Estimated by a model fitted to DFT

| Compound | Symmetry | Case | Theory | Remark | Result |
|---|---|---|---|---|---|
| diamond cubic Si | Fd-3m | Te on Si's site next to interstitial Co | ML-predicted HSE06 | shallow levels aren't counted | transition level above valence band (+2/+1) 0.33 eV |
| strontium titanate | I4/mcm | Ni<sub>i</sub> migration, tetragonal, charge state +2 | estimated HSE06 | - | migration barrier 1.98 eV |
| hexagonal lanthanum oxide | P-3m1 | complex of a vacancy on the oxygen sublattice and oxygen-site sulfur | ML-estimated HSE06 | shallow levels aren't counted | transition level above valence band (+4/+2) 1.77 eV |
| anatase TiO2 | I41/amd | Sc on Ti's site next to interstitial Fe | surrogate HSE06 | - | binding energy (positive if they attract) (Fermi level at the host's own trapped hole's level) 0.1 eV |
| Ge | Fd-3m | Hf migration by the interstitial mechanism, diamond-cubic, charge 0 | ML-estimated r²SCAN | - | migration barrier 1.76 eV |
| 2H-tungsten diselenide | - | complex of tungsten-site sodium and selenium-site fluorine | ML-HSE06 | - | binding energy (positive if they attract) (between neutral defects) 2.81 eV |
| monoclinic gallium oxide | - | complex of a fluorine interstitial and oxygen-site phosphorus | surrogate HSE06 | shallow levels aren't counted | transition level above valence band (+4/+2) 1.7 eV |
| rhombohedral LaAlO3 | R-3c | Mo on Al's site next to S on O's site | ML-estimated HSE06 | - | binding energy (positive if they attract) (Mo_Al(+3) + S_O(+2) → Mo_Al–S_O(+5)) -0.67 eV |
| rutile germanium dioxide | - | complex of a vacancy on the germanium sublattice and germanium-site sodium | ML-estimated HSE06 | shallow levels aren't counted | transition level above valence band (-1/-2) 1.95 eV |
| zircon-type hafnium silicate | - | complex of a vanadium interstitial and a vacancy on the silicon sublattice | ML-HSE06 | - | binding energy (positive if they attract) (between neutral defects) 8.86 eV |
| wurtzite GaN | P63mc | Si on Ga's site next to interstitial Cu | ML-predicted HSE06 | - | binding energy (positive if they attract) (Si_Ga(+1) + Cu_i(+2) → Si_Ga–Cu_i(+3)) -1.01 eV |
| α-alumina | - | complex of a carbon interstitial and aluminum-site germanium | surrogate HSE06 | shallow levels aren't counted | transition level above valence band (-2/-3) 6.37 eV |
| monoclinic zirconia | - | complex of an iron interstitial and a vacancy on the oxygen sublattice | ML-HSE06 | shallow levels aren't counted | transition level above valence band (-1/-2) 5.03 eV |
| beta-Si3N4 | P63/m | Ta on Si's site next to Zr on Si's site | ML-predicted HSE06 | - | binding energy (positive if they attract) (Ta_Si(-1) + Zr_Si(-1) → Ta_Si–Zr_Si(-2)) 0.77 eV |
| disilicon dinitride oxide | Cmc2<sub>1</sub> | complex of a chromium interstitial and silicon-site lithium | ML-estimated HSE06 | - | binding energy (positive if they attract) (Li_Si(-3) + Cr_i(+1) → Li_Si–Cr_i(-2)) 3.42 eV |
| zinc-blende SiGe | F-43m | I on Si's site next to a vacancy of Si, an ordered alloy | ML-HSE06 | - | binding energy (positive if they attract) (Fermi level at the conduction band's bottom) 1.28 eV |
| wurtzite BeO | P63mc | Mg on Be's site next to interstitial K | ML-estimated HSE06 | - | binding energy (positive if they attract) (Mg_Be(0) + K_i(+1) → Mg_Be–K_i(+1)) 0.1 eV |
| rutile tin dioxide | - | complex of a native oxygen interstitial and oxygen-site carbon | ML-estimated HSE06 | shallow levels aren't counted | transition level above valence band (+4/+2) 1.74 eV |
| wurtzite aluminum nitride | P6<sub>3</sub>mc | complex of a potassium interstitial and aluminum-site hafnium | estimated HSE06 | shallow levels aren't counted | transition level below conduction band (0/-1) 0.27 eV |
| 4H-silicon carbide | - | complex of a cobalt interstitial and a silicon-on-carbon antisite defect | estimated HSE06 | shallow levels aren't counted | transition level above valence band (0/-1) 3.08 eV |
| zinc telluride | F-43m | I<sub>i</sub> migration, zinc-blende, charge state +1 | surrogate HSE06 | - | migration barrier 0.84 eV |
| bixbyite indium oxide | Ia-3 | complex of a sodium interstitial and oxygen-site chlorine | ML-HSE06 | - | binding energy (positive if they attract) (Cl_O(+1) + Na_i(+1) → Cl_O–Na_i(+2)) -0.29 eV |
| monoclinic HfO2 | P21/c | Lu on Hf's site next to Na on Hf's site | ML-predicted HSE06 | - | binding energy (positive if they attract) (Lu_Hf(-1) + Na_Hf(-1) → Lu_Hf–Na_Hf(-2)) 0.16 eV |
| rock-salt magnesium oxide | - | complex of a native oxygen interstitial and magnesium-site titanium | surrogate HSE06 | shallow levels aren't counted | transition level below conduction band (-1/-2) 0.48 eV |